Machine-learning estimates, not calculations

1. YIr2(110) (Fd-3m)/YH2(110) (Fm-3m) interface: ML-estimated r²SCAN+rVV10 ideal work of separation (W_sep) 3.13 J/m^2
2. Ti2C(100) (Fd-3m)/NbN(100) (Fm-3m) interface: ML-estimated r²SCAN+rVV10 ideal work of separation (W_sep) 4.62 J/m^2
3. W(110) in contact with ReB2(11−20) (rhenium diboride type): ML-estimated r²SCAN+rVV10 (remark: this method has passed no lab check, and failed one on pairs that react) separation work 5.84 J/m^2
4. Pm-3m MgPd(111) on P21/c Ba2Bi2O5(10-1): ML-estimated r²SCAN+rVV10 (remark: this method failed a lab check: work of separation) ideal work of separation (W_sep) 1.33 J/m^2
5. BaMg2As2(0001) (P-3m1)/Si3N4(0001) (P63/m) interface: ML-estimated r²SCAN+rVV10 ideal work of separation (W_sep) 2.5 J/m^2
6. VRh3(110) (Pm-3m)/La(110) (Fm-3m) interface: ML-estimated r²SCAN+rVV10 ideal work of separation (W_sep) 4.44 J/m^2
7. Y(0001) in contact with CaCO3(10−14) (calcite type): ML-estimated r²SCAN+rVV10 (remark: this method failed a lab check: a work of adhesion's change between two substrates) separation work 1 J/m^2
8. BaTe2(112) (I4/mcm)/MgSiN2(100) (Pna21) interface: ML-estimated r²SCAN+rVV10 ideal work of separation (W_sep) 1.07 J/m^2
9. RuAl2(111) (Fddd)/GdScO3(110) (Pnma) interface: ML-estimated r²SCAN+rVV10 ideal work of separation (W_sep) 1.6 J/m^2
10. C(0001) (P63/mmc)/TmIn3(100) (Pm-3m) interface: ML-estimated r²SCAN+rVV10 ideal work of separation (W_sep) 0.84 J/m^2
11. CoAl(110) (Pm-3m)/TiSe2(0001) (P-3m1) interface: ML-estimated r²SCAN+rVV10 ideal work of separation (W_sep) 1.1 J/m^2
12. BaTiO3(100) (P4mm)/BaGeF6(11-20) (R-3m) interface: ML-estimated r²SCAN+rVV10 ideal work of separation (W_sep) 0.64 J/m^2
13. Hf(10-11) (P63/mmc)/NaCl(110) (Fm-3m) interface: ML-estimated r²SCAN+rVV10 (remark: this method failed a lab check: work of separation) ideal work of separation (W_sep) 0.79 J/m^2
14. Pm-3m ThTe(110) on Cc Cu2SiSe3(010): ML-estimated r²SCAN+rVV10 (remark: this method failed a lab check: work of separation) ideal work of separation (W_sep) 1.6 J/m^2
15. Pd13Te3(100) (Fd-3m)/PbTiO3(100) (Pm-3m) interface: ML-estimated r²SCAN+rVV10 (remark: this method failed a lab check: work of separation) ideal work of separation (W_sep) 1.27 J/m^2
16. W(100) (Im-3m)/WSi2(001) (I4/mmm) interface: ML-estimated r²SCAN+rVV10 ideal work of separation (W_sep) 6.15 J/m^2
17. Nb3Pt(110) (Pm-3n)/LiCl(100) (Fm-3m) interface: ML-estimated r²SCAN+rVV10 (remark: this method failed a lab check: work of separation) ideal work of separation (W_sep) 0.75 J/m^2
18. C2/c BiVO4(010) on Fm-3m Rb2TeCl6(100): ML-estimated r²SCAN+rVV10 ideal work of separation (W_sep) 0.29 J/m^2
19. Zr(10-10) (P63/mmc)/Na2PtO2(011) (Immm) interface: ML-estimated r²SCAN+rVV10 (remark: this method failed a lab check: work of separation) ideal work of separation (W_sep) 2.1 J/m^2
20. HfH2(101) (I4/mmm)/Ba2MgWO6(100) (Fm-3m) interface: ML-estimated r²SCAN+rVV10 (remark: this method failed a lab check: work of separation) ideal work of separation (W_sep) 1.98 J/m^2
21. K3AuO(110) (Pm-3m)/InNbO4(010) (P2/c) interface: ML-estimated r²SCAN+rVV10 ideal work of separation (W_sep) 0.44 J/m^2
22. P6/mmm SrPd5(10-10) on P63/mmc Ru(0001): ML-estimated r²SCAN+rVV10 ideal work of separation (W_sep) 3.66 J/m^2
23. P63/mmc Ti(10-10) on I-42m Ag2BaGeS4(001): ML-estimated r²SCAN+rVV10 (remark: this method failed a lab check: work of separation) ideal work of separation (W_sep) 2.97 J/m^2
24. BiInO3(010) (Pna21)/WSe2(0001) (P63/mmc) interface: ML-estimated r²SCAN+rVV10 ideal work of separation (W_sep) 0.37 J/m^2